Estimates for ideal, clean interfaces

formula  functional  remark  ideal work of separation [J/m^2]
P63/mmc V2GaC(0001) on F-43m AlAs(110)  ML-r2SCAN+rVV10  this method failed a lab check: work of separation  2.9
fluorite-type SrF₂(110) covered by Pb(111)  ML-r2SCAN+rVV10  this method failed a lab check: a work of adhesion's change between two substrates  0.3
P-3m1 SiTe2(0001) on Pnma PdGe(111)  ML-r2SCAN+rVV10  -  1.1
B₁₃C₂(0001) on Ge₂ON₂(100)  ML-r2SCAN+rVV10  this method failed a lab check: work of separation  3.6
MoB(001) on SiC(110) [F4̄3m]  ML-r2SCAN+rVV10  this method failed a lab check: work of separation  3.3
Nb₃Si₂(111) on Pd₂Ge(112̄1)  ML-r2SCAN+rVV10  -  3.6
Ac(111) on SiO₂(110) [I4̄2d]  ML-r2SCAN+rVV10  this method failed a lab check: work of separation  2.5
Ba₂ZnBi₂(010) on Ag₂BaSnS₄(001)  ML-r2SCAN+rVV10  -  0.7
P63/mmc InGaO3(0001) on P42/mnm MgF2(101)  ML-r2SCAN+rVV10  -  0.9
shcherbinaite-type V₂O₅(001) covered by Al(111)  ML-r2SCAN+rVV10  this method failed a lab check: a work of adhesion's change between two substrates  2.5
IrGe(001) on Na(110)  ML-r2SCAN+rVV10  -  1.6
AuSn₄(010) on Zr(0001)  ML-r2SCAN+rVV10  -  2.9
P6222 NbGe2(10-11) on P6/mmm ThNi2(10-11)  ML-r2SCAN+rVV10  -  3
CaP(101̄0) on ZnAl₂O₄(100)  ML-r2SCAN+rVV10  -  1.9
Im-3m Fe(111) on P4/mmm K2PtCl4(001)  ML-r2SCAN+rVV10  this method failed a lab check: work of separation  0.8
YPtSb(110) on InGaP₂(112) [zincblende (110)]  ML-r2SCAN+rVV10  -  1.3
Cmce P(010) on Fm-3m Ar(111)  ML-r2SCAN+rVV10  -  0.1
rutile-type MgF₂(101) covered by Rh(001)  ML-r2SCAN+rVV10  this method failed a lab check: a work of adhesion's change between two substrates  0.8
ZrPtGe(100) on HfW₂(100)  ML-r2SCAN+rVV10  -  4.1
Co(0001) on N-ended Ta2N(−12−11) (ε-Fe2N structure)  ML-r2SCAN+rVV10  this method has passed no lab check, and failed one on pairs that react  3.8
Ag₂F(011̄1) on InGaP₂(100) [zincblende (110)]  ML-r2SCAN+rVV10  this method failed a lab check: work of separation  1.1
Pm-3m LaZn(100) on Fm-3m Al(100)  ML-r2SCAN+rVV10  -  2.4
TaSi₂(0001) on Sr₄P₂O(101)  ML-r2SCAN+rVV10  this method failed a lab check: work of separation  1.5
P6/mmm YSi2(10-10) on Pnma SrZrO3(001)  ML-r2SCAN+rVV10  this method failed a lab check: work of separation  1.2